# Estimates from a network trained on simulations for real and hypothetical materials

ML-r²SCAN+rVV10 gives a neutral vacancy on the Te sublattice (VTe) in rhombohedral NaBa7P3Te3 [R3, #146] (Te-rich) an E_f of 4.50 eV.

ML-r2SCAN predicts that a neutral vacancy on the Se sublattice (VSe) in orthorhombic SrYAuTe2Se [Cmcm, #63] (Se-rich) has an E_f of 2.78 eV.

ML-r2SCAN gives a neutral vacancy on the S sublattice (VS) in rhombohedral CdAl4Sb4S [R3m, #160] (S-rich) an E_f of 3.45 eV.

ML-r2SCAN predicts that a neutral vacancy on the Te sublattice (VTe) in tetragonal GaHfTe [P4/nmm, #129] (Te-rich) has an E_f of 2.99 eV.